Machine-learning estimates for known or invented materials (not calculations).

ML-DFT-HSE06 run on Al₆Ge₅ (R3̄c, no. 167), vanadium incorporated on the germanium sublattice (remark: further charges may be stable) finished: transition level above valence band (+1/0) = 0.02 eV
ML-DD-RSH-CAM run on Cu2MgSiS4 (Pmn21), Al on Mg's site (remark: further charges may be stable) finished: transition level above valence band (+1/0) = 3.09 eV